Learned estimates of DFT results for known or invented materials (not first-principles results).

ML-r²SCAN+rVV10 predicts that glassy AsTe (atomic ratio As:Te = 8:92) (remark: a learned potential made the glass) has a density (d) of 5.70 g/cc.
ML-r2SCAN meta-GGA predicts that Cd and Ti on each other's sites in CdTiP2 (space group I-42d) (charge: 0) has a close anti-site pair energy of 1.39 eV.
ML-r2SCAN meta-GGA predicts that the (110) surface of Fr2Sc3Mn3InS9 (space group Fmm2) has a surface formation energy of 0.43 J m-2.
ML-r²SCAN+rVV10 with HSE06 band edges predicts that the Cd(0001)/SrO(001) interface has a Φ_Bn of 2.29 eV.
ML-HSE06 hybrid DFT gives Zn3Ga4O9 (space group Cmm2) a heat of formation of -1.78 eV per atom.
ML-r²SCAN+rVV10 predicts that I41/amd YSi2(001) on C2/m Ga2O3(100) (remark: this method failed a lab check) has a W_sep of 0.65 J m-2.
ML-DD-RSH-CAM gives a substitutional Be impurity at the B site in trigonal boron arsenate (BAsO4) (space group P3_121, No. 152) (remark: further charges may be stable) an acceptor level (0/-1) above E_v of 2.75 eV.
ML-r²SCAN+rVV10 gives Li2Ge2Sb2Te3Se3 (space group Cm) a K_0 of 34.3 GPa.
ML-HSE06 hybrid DFT gives C14H10BrNO2 (space group Cc) an estimated bandgap of 3.54 eV.
ML-r2SCAN meta-GGA gives orthorhombic Ir5 Sc6 V1 (space group Cmmm, No. 65) an estimated bandgap of 0.00 eV.
ML-r²SCAN with HSE06's shift gives glassy AgGaTe (atomic ratio Ag:Ga:Te = 73:12:15) (remark: a learned potential made the glass; this method failed a lab check) an estimated Tauc gap of 1.62 eV.
ML-r2SCAN meta-GGA predicts that monoclinic Pd8 Ta1 Zn2 (space group C2/m, No. 12) has a plasma frequency of 3.27 eV.
ML-r²SCAN+rVV10 predicts that orthorhombic Ba1 S5 Sr4 (space group Immm, No. 71) has an electron effective mass m* of 0.45 mₑ.
ML-r2SCAN meta-GGA predicts that an amorphous SiO2–HfO2 dielectric stack incorporating a layer of Ta–B–O with cation fractions of 75% Ta and 25% B (remark: a learned potential made the glass; this method failed a lab check; the HfO2 is largely crystalline) has a Vth change of -0.211 V.
ML-r²SCAN+rVV10 gives monoclinic Bi1 Ge1 Rb1 S4 (space group P2_1/c, No. 14) an estimated bandgap of 2.20 eV.
ML-r²SCAN+rVV10 gives the Fe(110)/Y2Si2O7(111) interface (remark: this method failed a lab check) a W_sep of 1.31 J m-2.
an ML model of a dielectric-dependent hybrid + spin-orbit coupling predicts that the YScO3/K0.5Ag0.5NbO3 interface on a (001) YScO3 substrate (remark: this method failed a lab check) has a conduction-band edge of K0.5Ag0.5NbO3 above that of YScO3 of -3.59 eV.
ML-r2SCAN meta-GGA gives orthorhombic Ge2 La1 Y1 (space group Pmn2_1, No. 31) a plasma frequency of 3.04 eV.
ML-r²SCAN+rVV10 gives monoclinic Fr2 Rb3 Sc3 Se12 Zn3 Zr1 (space group C2/m, No. 12) a hole effective mass of 0.74 mₑ.
ML-r2SCAN meta-GGA gives monoclinic K3 Mo1 O7 P1 (space group C2/m, No. 12) an estimated bandgap of 3.79 eV.
ML-r²SCAN+rVV10 with HSE06 band edges gives Cmce Ga(100) on top of R-3m CdCl2(0001) (remark: this method failed a lab check) a Φ_Bn of 0.51 eV.
ML-r2SCAN meta-GGA predicts that the (110) face of orthorhombic Cu1 N4 Ti6 (space group Cmcm, No. 63) has a vacuum work function of 3.39 eV.
ML-r²SCAN+rVV10 gives monoclinic Dy1 F7 Hf1 (space group P2_1, No. 4) (remark: 4f levels left out) an estimated bandgap of 7.54 eV.
ML-r2SCAN meta-GGA predicts that glassy GeTeSe (atomic ratio Ge:Te:Se = 47:39:14) (remark: a learned potential made the glass) has a dielectric constant κ (static) of 29.3.